Machine-learning estimates, not calculations

Pd<sub>2</sub>Si (10-10) on a NbSe<sub>2</sub> (0001) substrate was studied in estimated r2SCAN+rVV10, where its ideal work of separation equals 1.19 J/m².

Cu (100) on a Ge (110) substrate was studied in estimated r2SCAN+rVV10 (remark: this method failed a lab check: work of separation), where its ideal work of separation equals 2.35 J/m².

LaTe (100) on a Co<sub>2</sub>FeAl (100) substrate was studied in estimated r2SCAN+rVV10, where its ideal work of separation equals 2.37 J/m².

Within estimated r2SCAN+rVV10, NbB (001) on a NiMnSb (100) substrate is found to have an ideal work of separation of 4.04 J/m².

Within estimated r2SCAN+rVV10, Bi<sub>2</sub>OS<sub>2</sub> (001) on a ZnSnP<sub>2</sub> (100) substrate is found to have an ideal work of separation of 0.34 J/m².

Within estimated r2SCAN+rVV10, Rh<sub>2</sub>P (111) on a MgSiAs<sub>2</sub> (110) substrate (remark: this method failed a lab check: work of separation) is found to have an ideal work of separation of 1.65 J/m².

Within estimated r2SCAN+rVV10, P63/m Nb3Te4(10-10) on R-3m Sb2Te2Se(0001) (remark: this method failed a lab check: work of separation) is found to have an ideal work of separation of 0.71 J/m².

Within estimated r2SCAN+rVV10, Ag<sub>2</sub>GeS<sub>3</sub> (010) on a MoSe<sub>2</sub> (0001) substrate is found to have an ideal work of separation of 0.32 J/m².

P4/mmm Ca3BN3(110) on P41212 SiO2(101) was studied in estimated r2SCAN+rVV10, where its ideal work of separation equals 2.88 J/m².

GaAs (110) on a Ga<sub>2</sub>AsP (112) [zincblende (110)] substrate was studied in estimated r2SCAN+rVV10, where its ideal work of separation equals 1.83 J/m².

Pm-3m RuAl(100) on Cmcm LaRh(111) was studied in estimated r2SCAN+rVV10, where its ideal work of separation equals 3.84 J/m².

Within estimated r2SCAN+rVV10, La<sub>2</sub>BiO<sub>2</sub> (101) on a CuTe (001) substrate is found to have an ideal work of separation of 0.75 J/m².

Ir (111) on a Bi (01-12) substrate was studied in estimated r2SCAN+rVV10, where its ideal work of separation equals 2.68 J/m².

Within estimated r2SCAN+rVV10, ZrCoBi (110) on a Si<sub>2</sub>CN<sub>4</sub> (100) substrate is found to have an ideal work of separation of 1.44 J/m².

P42/mnm RuO2(110) on Pm-3m LuMg(110) was studied in estimated r2SCAN+rVV10, where its ideal work of separation equals 5.38 J/m².

a film of AgMg (110) on BiOCl (001) (matlockite type) was studied in estimated r2SCAN+rVV10 (remark: this method failed a lab check: a work of adhesion's change between two substrates), where its ideal work of separation equals 0.44 J/m².

Mg<sub>3</sub>Sb<sub>2</sub> (10-11) on a tetragonal GeO<sub>2</sub> (101) substrate was studied in estimated r2SCAN+rVV10, where its ideal work of separation equals 1.3 J/m².

Y<sub>2</sub>C (0001) on a ZnO (0001)A substrate was studied in estimated r2SCAN+rVV10 (remark: this method failed a lab check: work of separation), where its ideal work of separation equals 4.33 J/m².

ThTe (100) on a CaCN<sub>2</sub> (01-12) substrate was studied in estimated r2SCAN+rVV10 (remark: this method failed a lab check: work of separation), where its ideal work of separation equals 0.93 J/m².

Ti<sub>6</sub>Ge<sub>5</sub> (110) on an Au (100) substrate was studied in estimated r2SCAN+rVV10, where its ideal work of separation equals 2.87 J/m².

Pm-3m FeNi3(111) on Fm-3m PbS(110) was studied in estimated r2SCAN+rVV10 (remark: this method failed a lab check: work of separation), where its ideal work of separation equals 1.66 J/m².

Within estimated r2SCAN+rVV10, Ta (110) on a Hf<sub>3</sub>Ge (110) substrate is found to have an ideal work of separation of 4.39 J/m².

NiB (111) on a LuMg (110) substrate was studied in estimated r2SCAN+rVV10, where its ideal work of separation equals 3.45 J/m².

LaMg<sub>2</sub> (100) on a NaMgF<sub>3</sub> (010) substrate was studied in estimated r2SCAN+rVV10 (remark: this method failed a lab check: work of separation), where its ideal work of separation equals 0.58 J/m².

Within estimated r2SCAN+rVV10, bcc W (110) on a CdAs<sub>2</sub> (100) substrate (remark: this method failed a lab check: work of separation) is found to have an ideal work of separation of 2.08 J/m².

CuAu<sub>3</sub> (100) on a Bi<sub>12</sub>GeO<sub>20</sub> (110) substrate was studied in estimated r2SCAN+rVV10 (remark: this method failed a lab check: work of separation), where its ideal work of separation equals 0.97 J/m².

AlGaAs<sub>2</sub> (100) [zincblende (110)] on a MgAl<sub>2</sub>O<sub>4</sub> (110) substrate was studied in estimated r2SCAN+rVV10, where its ideal work of separation equals 1.59 J/m².

Within estimated r2SCAN+rVV10, TiAl (110) on a TbHg (100) substrate is found to have an ideal work of separation of 2.61 J/m².

Within estimated r2SCAN+rVV10, Au (100) on a KGa<sub>3</sub> (112) substrate (remark: this method failed a lab check: work of separation) is found to have an ideal work of separation of 2.03 J/m².

TmTl (100) on a Sn (101) substrate was studied in estimated r2SCAN+rVV10, where its ideal work of separation equals 2.34 J/m².

P63/mcm Hf5Si3(10-10) on Pbam Ru5Si3(010) was studied in estimated r2SCAN+rVV10, where its ideal work of separation equals 4.82 J/m².

HfW<sub>2</sub> (110) on a TiTc (110) substrate was studied in estimated r2SCAN+rVV10, where its ideal work of separation equals 5.28 J/m².